Learned estimates of DFT results for real and hypothetical materials (not calculations)

TaTe<sub>2</sub> in C2/m, monoclinic | ML-PBEsol + spin-orbit coupling | ρ(300 K): 97 micro-ohm cm